Surrogate-model predictions

When the LaScO₃(001) (orthorhombic perovskite structure)–Sr(001) interface is calculated with estimated r2SCAN+rVV10 (remark: this method failed a lab check: a work of adhesion's change between two substrates), the W_sep is 0.8 J/m2.

We ran estimated r2SCAN+rVV10 on W(110) on Sb2O3(100) (valentinite structure) (remark: this method failed a lab check: a work of adhesion's change between two substrates) and found that its W_sep is 0.9 J/m2.

We ran estimated r2SCAN+rVV10 on I41/amd Mo2N(100) on Im-3m Li(110) and found that its W_sep is 2.1 J/m2.

When CuRhO₂(10-14) with a HoTl(111) overlayer is calculated with estimated r2SCAN+rVV10 (remark: this method failed a lab check: work of separation), the W_sep is 4.1 J/m2.

We ran estimated r2SCAN+rVV10 on P42/mnm Ti2N(110) on C2/m ZnV2O6(10-1) (remark: this method failed a lab check: work of separation) and found that its W_sep is 4.4 J/m2.

We ran estimated r2SCAN+rVV10 on WC(11-20) with a WP₂(010) overlayer and found that its W_sep is 3.2 J/m2.

When Sr₃GeO(010) with an Al(110) overlayer is calculated with estimated r2SCAN+rVV10 (remark: this method failed a lab check: work of separation), the W_sep is 1.4 J/m2.

When the Mo-terminated SrMoO₃(001) (cubic perovskite structure)–Ce(001) interface is calculated with estimated r2SCAN+rVV10 (remark: this method has passed no lab check, and failed one on pairs that react), the W_sep is 2.9 J/m2.

When LuPO₄(100) with a Sn(110) overlayer is calculated with estimated r2SCAN+rVV10 (remark: this method failed a lab check: work of separation), the W_sep is 0.4 J/m2.

When SiTe₂(0001) with a NbTe₄(110) overlayer is calculated with estimated r2SCAN+rVV10, the W_sep is 0.3 J/m2.

When SrAg₅(11-21) with an YH₂(110) overlayer is calculated with estimated r2SCAN+rVV10, the W_sep is 1.6 J/m2.

When the WO₂(111) (tugarinovite structure)–Cd(0001) interface is calculated with estimated r2SCAN+rVV10 (remark: this method has passed no lab check, and failed one on pairs that react), the W_sep is 1 J/m2.